crystal  method  remark  work of adhesion W_ad (at most 2γ_metal) [J/m2]
Sn(100)/Pt₂Si(101) (ThH2 structure) interface  ML-r²SCAN+rVV10  this method failed a lab check  1.2